Estimated by a model fitted to DFT

* θ-Al₂O₃, As–vacancy pair moving on the O sublattice, q=+1: ML-DFT-HSE06 migration barrier 2.78 eV
* bulk 2H-WS₂, Hf hopping between interstitial positions, q=+2: ML-predicted DFT-HSE06 migration barrier 1.62 eV
* wurtzite AlN, Ar hopping between interstitial positions, q=0: ML-predicted DFT-r2SCAN migration barrier 1.08 eV
* rhombohedral LaAlO₃, W hopping between interstitial positions, q=+6: ML-estimated DFT-HSE06 migration barrier 3.36 eV
* diamond-cubic Si, Au hopping between interstitial positions, q=-1: ML-predicted DFT-HSE06 migration barrier 0.58 eV
* diamond-cubic Ge, Mg–vacancy pair moving on the Ge sublattice, q=+2: estimated DFT-HSE06 migration barrier 1.31 eV
* monoclinic ZrO₂, Mn–vacancy pair moving on the Zr sublattice, q=-1: ML-DFT-HSE06 migration barrier 2.94 eV
* tetragonal SnO, In hopping between interstitial positions, q=+1: ML-DFT-HSE06 migration barrier 0.63 eV